Within ML-r²SCAN+U shifted to the HSE06 gap, rhombohedral Ca<sub>2</sub>Ta<sub>4</sub>MnNbNi<sub>4</sub>O<sub>19</sub> (R-3) is found to have a long-wavelength birefringence of 0.041.
Within ML-r²SCAN+U shifted to the HSE06 gap, Li2SnBr4 (Imma) is found to have a long-wavelength birefringence of 0.046.
Within ML-r²SCAN+rVV10 shifted to the HSE06 gap, triclinic Cl<sub>13</sub>H<sub>14</sub>N<sub>2</sub> (P-1) is found to have a long-wavelength birefringence of 0.129.
monoclinic NaEuCuH<sub>4</sub> (P2<sub>1</sub>/m) was studied in ML-r²SCAN shifted to the HSE06 gap, where its long-wavelength birefringence equals 0.126.
triclinic NaTlCeSe<sub>3</sub> (P1) was studied in ML-r²SCAN+rVV10 shifted to the HSE06 gap, where its long-wavelength birefringence equals 0.244.
monoclinic Na<sub>7</sub>CdGaPbF<sub>14</sub> (P2<sub>1</sub>) was studied in ML-r²SCAN shifted to the HSE06 gap, where its long-wavelength birefringence equals 0.0079.
Within ML-r²SCAN+rVV10 shifted to the HSE06 gap, KICl2 (C2/m) is found to have a long-wavelength birefringence of 0.77.
C10H8ClN3O2 (P-1) was studied in ML-r²SCAN+rVV10 shifted to the HSE06 gap, where its long-wavelength birefringence equals 0.55.
Sr30Te5Se10S9O6 (P-1) was studied in ML-r²SCAN+rVV10 shifted to the HSE06 gap, where its long-wavelength birefringence equals 0.0155.
monoclinic BaLa<sub>2</sub>TeO<sub>7</sub> (P2<sub>1</sub>/c) was studied in ML-r²SCAN shifted to the HSE06 gap, where its long-wavelength birefringence equals 0.0255.
Within ML-r²SCAN shifted to the HSE06 gap, K6(O2)Br4 (R-3c) is found to have a long-wavelength birefringence of 0.0221.
orthorhombic NiIn<sub>2</sub>SnO<sub>6</sub> (Pnnm) was studied in ML-r²SCAN shifted to the HSE06 gap, where its long-wavelength birefringence equals 0.050.
RbCeSe2 (R-3m) was studied in ML-r²SCAN+rVV10 shifted to the HSE06 gap, where its long-wavelength birefringence equals 0.096.
Within ML-r²SCAN+rVV10 shifted to the HSE06 gap, tetragonal NH<sub>4</sub>GaWSe<sub>4</sub> (I-4) is found to have a long-wavelength birefringence of 0.062.
Within ML-r²SCAN shifted to the HSE06 gap with spin–orbit coupling, triclinic Cs<sub>8</sub>InCo<sub>3</sub>C<sub>8</sub> (P1) is found to have a long-wavelength birefringence of 0.52.
Within ML-r²SCAN+rVV10 shifted to the HSE06 gap, triclinic PtO(SeO<sub>4</sub>) (P-1) is found to have a long-wavelength birefringence of 0.35.
Within ML-r²SCAN+rVV10 shifted to the HSE06 gap, tetragonal Fr<sub>2</sub>PdBr<sub>4</sub>Cl<sub>2</sub> (I4/mmm) is found to have a long-wavelength birefringence of 0.30.
orthorhombic K<sub>2</sub>UAs<sub>2</sub>S<sub>9</sub> (Pmmn) was studied in ML-r²SCAN shifted to the HSE06 gap, where its long-wavelength birefringence equals 0.164.
trigonal Li<sub>4</sub>YHSe<sub>4</sub> (P3<sub>2</sub>21) was studied in ML-r²SCAN shifted to the HSE06 gap, where its long-wavelength birefringence equals 0.040.
Within ML-r²SCAN shifted to the HSE06 gap, triclinic PbBi<sub>2</sub>O<sub>4</sub> (P1) is found to have a long-wavelength birefringence of 0.070.
monoclinic Rb<sub>2</sub>Mn<sub>2</sub>Se<sub>3</sub> (C2/c) was studied in ML-r²SCAN shifted to the HSE06 gap, where its long-wavelength birefringence equals 0.077.
triclinic CuHf<sub>6</sub>O<sub>13</sub> (P-1) was studied in ML-r²SCAN shifted to the HSE06 gap, where its long-wavelength birefringence equals 0.099.
orthorhombic CaV(BF<sub>4</sub>)F<sub>6</sub> (Cmc2<sub>1</sub>) was studied in ML-r²SCAN shifted to the HSE06 gap, where its long-wavelength birefringence equals 0.0226.
Within ML-r²SCAN+rVV10 shifted to the HSE06 gap, triclinic C<sub>11</sub>H<sub>10</sub>ClBr<sub>3</sub>O (P-1) is found to have a long-wavelength birefringence of 0.29.